Estimated by a model fitted to DFT

ML-predicted r2SCAN+rVV10 gives cubic AcH$_2$(111) covered by hexagonal ScB$_2$(11-20) a work of separation of 1.8 J/m².

ML-predicted r2SCAN+rVV10 gives pyrite-type RuSe$_2$(100) covered by rock-salt TbAs(100) (remark: this method failed a lab check: work of separation) a work of separation of 1.17 J/m².

ML-predicted r2SCAN+rVV10 predicts that P-6m2 MoP(0001) on P-3m1 SrMg2N2(0001) (remark: this method failed a lab check: work of separation) has a work of separation of 1.56 J/m².

ML-predicted r2SCAN+rVV10 predicts that rhombohedral Bi$_2$Te$_2$S(0001) covered by ferroelectric orthorhombic ZrO$_2$(100) has a work of separation of 0.41 J/m².

ML-predicted r2SCAN+rVV10 gives MAX-phase Ti$_2$AlN(0001) covered by hexagonal Ru(0001) a work of separation of 5.84 J/m².

ML-predicted r2SCAN+rVV10 gives cubic CdTe(111)B covered by TiSi$_2$(001) (Fddd) (remark: this method failed a lab check: work of separation) a work of separation of 1.24 J/m².

ML-predicted r2SCAN+rVV10 gives triclinic Nb$_2$Se$_9$(001) covered by orthorhombic Sr$_2$Ta$_2$O$_7$(010) a work of separation of 0.18 J/m².

ML-predicted r2SCAN+rVV10 gives Fm-3m BaF2(111) on R-3 MgTiO3(0001) a work of separation of 0.76 J/m².